Rough figures, taken from calculations and perturbed at random.

If you need the energy at the substitutional site in the sixth Si atomic layer relative to the main interface site for an interfacial Zn_Ge or Zn_Si defect in the Si0.5Ge0.5/Si(001) heterostructure (1.69×10¹⁴ per cm²) (remark: the alloy is an ordered stand-in), approximate DFT (r2SCAN) gives 0.40 eV.
Note on P substituting for Si in plane 3 (site 1, 4 Si neighbors) at the a-Ti0.33Si0.67/Si interface, sample 3: ΦBn shift with approximate r2SCAN (VASP, unrelaxed, k points: 2) is -1.00 eV.
The lowest calculated energy vs. the NN pair (charge +1, separation 4.94 Å) that approximate DFT (r2SCAN) assigns to a pair made of a Zr-for-Hf substitution and a F-for-O substitution in HfO2 (Pca21) is about 0.0 eV.
For a pair made of a N-for-O substitution and a Ca-for-Al substitution in α-Al2O3, the binding energy for neutral defects (positive if bound) expected from approximate hybrid DFT (HSE06) is 1.86 eV.
In the approximate hybrid DFT (HSE06) description of a pair made of C in an interstitial position and an As substitutional in diamond cubic Si (Fd-3m), the acceptor ionization energy (-/0) is 1.0 eV.
